Crystal  Space group  Case  Theory  Remark  Result
a-B49C6N27Si18 (2.618 g/cc)  -  -  ML-r²SCAN+rVV10  a learned potential made the glass  Young's modulus E 255 GPa
a-Hf0.7Sc0.3O1.59N0.18/GaN interface  -  -  ML-r²SCAN with hybrid band edges  a learned potential made the glass; this method failed a lab check  electron barrier from GaN into Hf0.7Sc0.3O1.59N0.18 1.55 eV
a-H40B25W24N11 (1.856 g/cc)  -  -  ML-r²SCAN+rVV10  a learned potential made the glass  energy of formation from the elements -0.05 eV/atom
KTlSr2Cl6  R3  Hg on Tl's site, in the growth that favours it most  ML-r²SCAN+rVV10 with HSE06 band edges  further charges may be stable  E_form (E_F at midgap) 1.06 eV